Neural-network predictions for materials that may not exist:

With ML-r²SCAN+rVV10, we obtain for HgZn7Te8 (F-43m) (at 300 K) a Γ_4ph as a percentage of Γ_total for heat-carrying phonons of 23.5. Calculations on triclinic ScLaOS2 (P-1) (T/K = 300) with ML-r2SCAN meta-GGA yield a Γ_4ph as a percentage of Γ_total for heat-carrying phonons of 5.35. Calculations on tetragonal GaMg2AgO4 (I-42m) (T/K = 300) with ML-r2SCAN meta-GGA yield a Γ_4ph as a percentage of Γ_total for heat-carrying phonons of 16.8. Calculations on triclinic MgPtF6 (P-1) (T/K = 300) with ML-r2SCAN meta-GGA yield a Γ_4ph as a percentage of Γ_total for heat-carrying phonons of 9.9. With ML-r²SCAN+rVV10, we obtain for Sr4Te3S (Cmmm) (at 300 K) a Γ_4ph as a percentage of Γ_total for heat-carrying phonons of 9.9. Calculations on orthorhombic Nb2O5 (Pmmn) (T/K = 300) with ML-r2SCAN meta-GGA yield a Γ_4ph as a percentage of Γ_total for heat-carrying phonons of 9.9. Calculations on orthorhombic ordered Cs2AgAs0.5P0.5 (Amm2) (T/K = 300) with ML-r²SCAN+rVV10 yield a Γ_4ph as a percentage of Γ_total for heat-carrying phonons of 14.1. With ML-r2SCAN meta-GGA, we obtain for rhombohedral BiY3K4O8 (R-3m) (T/K = 300) a Γ_4ph as a percentage of Γ_total for heat-carrying phonons of 9.8.